These calculated values have been blurred a little, so none is exact.

The valence-band offset (GaS minus SrMg2Sb2) that approximate r²SCAN+rVV10 with HSE06 band edges assigns to the GaS (0001) [P63/mmc]/SrMg2Sb2 (0001) [P-3m1] heterojunction is -2.30 eV.
What does approximate r²SCAN+rVV10 give for the work of separation of Cu3Sn (001) [Pmmn] on a Sr2TiO4 (110) [I4/mmm] substrate (remark: this method failed a lab check: work of separation)? 0.9 J/m2.
Our approximate r2SCAN meta-GGA estimate of the migration barrier in the (1 0 0) plane for S migration by the vacancy mechanism in ZrO2 (P21/c, monoclinic, on O's site, paired with a vacancy of O, charge +2) is about 2.28 eV.
According to approximate r²SCAN+rVV10 with HSE06 band edges, the conduction-band offset (AlSb minus TlSbTe2) for the AlSb (110) [F-43m]/TlSbTe2 (10-14) [R-3m] heterojunction equals about 1.7 eV.
When Mn substituting for Al or Ga at the Al0.25Ga0.75N/GaN(0001) interface (2.85×10¹⁴ per cm²) is treated with approximate HSE06 hybrid DFT, the bulk-to-interface segregation energy ΔE_seg (GaN bulk reference) is 0.02 eV.
[approximate r2SCAN meta-GGA] The bulk-to-interface segregation energy ΔE_seg (AlAs bulk reference) for tellurium occupying the arsenic site at the boundary between the AlAs layer and the underlying GaAs(001) (0.78×10¹⁴ per cm²) is about -0.08 eV.
When a carbon–vacancy defect pair (C_O–V_O) in ordered Hf0.5Zr0.5O2 (Pc, No. 7, an ordered alloy) is treated with approximate r2SCAN meta-GGA, the ε(2+/0) − Ev is about 1.98 eV.
Approximate HSE06 hybrid DFT predicts the pair binding energy for Fermi level in the middle of the gap (energy cost of separating the pair) for a nitrogen–oxygen defect pair (N_C–O_C) in 4H-CSi (P63mc, No. 186) to be -0.5 eV.
Property: pair binding energy for neutral pair from neutral constituents (energy cost of separating the pair); system: a silicon–hydrogen defect pair (Si_Ga–H_i) in hexagonal GaN; approximate HSE06 hybrid DFT value: about 1.15 eV.
Here the pair binding energy for neutral pair from neutral constituents (energy cost of separating the pair) for an aluminum–sodium defect pair (Al_Si–Na_i) in quartz (O2Si) (P3221, No. 154) is given by approximate HSE06 hybrid DFT as 7.2 eV.
Evaluating the minimum energy found with respect to the nearest pair for charge +2 and defect–defect distance 3.79 Å for a chlorine–chlorine defect pair (Cl_O–Cl_O) in alpha-Al2O3 (R-3c, No. 167) with approximate r2SCAN meta-GGA gives 1.27 eV.
Property: relative energy of an interstitial in bulk germanium (main interface site as zero); system: Cu as an interstitial at the interface of GaAs on Ge(110) (1.46×10¹⁴ per cm²) (remark: another sort of site lies lower); approximate r2SCAN meta-GGA value: 0.0 eV.
The short answer is that the approximate HSE06 hybrid DFT migration energy (Em) for three-dimensional transport for arsenic interstitial migration in O3Sc2 (Ia-3, No. 206, bixbyite, -1 charge state) is 1.93 eV.
